## Y4ZrNi25 (Cmmm)
ML-r2SCAN results
Drude plasma energy ħΩ_p: 3.23 eV

## Zr2IrAu (Amm2)
ML-r2SCAN results
Drude plasma energy ħΩ_p: 3.55 eV

## hexagonal CaCu3Hg2 (P6/mmm)
ML-r2SCAN results
Drude plasma energy ħΩ_p: 6.05 eV

## cubic trititanium aluminide (Ti3Al) (Pm-3n)
ML-r2SCAN results
Drude plasma energy ħΩ_p: 2.66 eV

## Nb2Tm13 (P-1)
ML-r2SCAN results
Drude plasma energy ħΩ_p: 1.63 eV

## orthorhombic Sm2MgPt12W15 (Pmm2)
ML-r2SCAN results
Drude plasma energy ħΩ_p: 3.22 eV

## trigonal Mg2CuGa2 (P3m1)
ML-r2SCAN results
Drude plasma energy ħΩ_p: 6.22 eV

## cubic Y2IrCo (Fm-3m)
ML-r2SCAN results
Drude plasma energy ħΩ_p: 3.33 eV

## Zr4C2IrGe (P-6m2)
ML-r2SCAN results
Drude plasma energy ħΩ_p: 3.82 eV

## rhombohedral Zr8O3N9 (R-3)
ML-r2SCAN results
Drude plasma energy ħΩ_p: 1.57 eV

## cubic LaNi9Si4 (Fd-3m)
ML-r2SCAN results
Drude plasma energy ħΩ_p: 2.42 eV

## tetragonal Co2FeSi2 (P4/mbm)
ML-r2SCAN results
Drude plasma energy ħΩ_p: 3.15 eV

## tetragonal Zr2Pd2Ag (P4/mbm)
ML-r2SCAN results
Drude plasma energy ħΩ_p: 3.62 eV

## trigonal Zr9O2N4 (P-3c1)
ML-r2SCAN results
Drude plasma energy ħΩ_p: 2.64 eV

## orthorhombic SrCo2PN (Cmcm)
ML-r2SCAN results
Drude plasma energy ħΩ_p: 2.22 eV

## tetragonal Ca2La3Zr5Ga10Pt5 (I-4m2)
ML-r2SCAN results
Drude plasma energy ħΩ_p: 1.89 eV